Machine-learning estimates, not calculations

With estimated r2SCAN+rVV10, we obtain for Mo₂N(001) on a WSi₂(001) substrate a work of separation of 3.4 J/m².

Calculations on P-3m1 Ni2In3(10-10) on I41/amd Mo2N(001) with estimated r2SCAN+rVV10 yield a work of separation of 2.55 J/m².

With estimated r2SCAN+rVV10, we obtain for RuB₂(110) on a CuInS₂(110) substrate (remark: this method failed a lab check: work of separation) a work of separation of 1.74 J/m².

With estimated r2SCAN+rVV10, we obtain for MgB₂(0001) on a GeF₂(101) substrate (remark: this method failed a lab check: work of separation) a work of separation of 0.54 J/m².

With estimated r2SCAN+rVV10, we obtain for NaHF₂(011̄2) on a HfO₂(001) (Pbca) substrate a work of separation of 1.44 J/m².

Calculations on IrSi(010) on a SrMoO₄(101) substrate with estimated r2SCAN+rVV10 (remark: this method failed a lab check: work of separation) yield a work of separation of 0.9 J/m².

Calculations on SiO₂(100) (P4₁2₁2) on an AlAsO₄(011̄2) substrate with estimated r2SCAN+rVV10 yield a work of separation of 2.59 J/m².

Calculations on the Li(110)/SrO(110) interface with estimated r2SCAN+rVV10 (remark: this method failed a lab check: a work of adhesion's change between two substrates) yield a work of separation of 1.45 J/m².

With estimated r2SCAN+rVV10, we obtain for Ru₂Si(010) on a K₂O(110) substrate (remark: this method failed a lab check: work of separation) a work of separation of 1.19 J/m².

With estimated r2SCAN+rVV10, we obtain for AgAlS₂(101) on a Bi₂O₂Te(103) substrate a work of separation of 0.78 J/m².

Calculations on VNi₃(001) on a La₂Sn₂O₇(100) substrate with estimated r2SCAN+rVV10 (remark: this method failed a lab check: work of separation) yield a work of separation of 1.95 J/m².

Calculations on ScB₁₂(110) on a CuGaS₂(110) substrate with estimated r2SCAN+rVV10 (remark: this method failed a lab check: work of separation) yield a work of separation of 2.15 J/m².

With estimated r2SCAN+rVV10, we obtain for rhombohedral LaAlO₃(101̄4) on a cubic GaN(110) substrate a work of separation of 2.44 J/m².

With estimated r2SCAN+rVV10, we obtain for the Pb(001)/Ti-terminated TiB₂(0001) interface (remark: this method has passed no lab check, and failed one on pairs that react) a work of separation of 2.75 J/m².

With estimated r2SCAN+rVV10, we obtain for KTbS₂(101̄4) on a GaAs(110) substrate a work of separation of 0.52 J/m².

Calculations on K₂PdCl₄(001) on a NaI(100) substrate with estimated r2SCAN+rVV10 yield a work of separation of 0.18 J/m².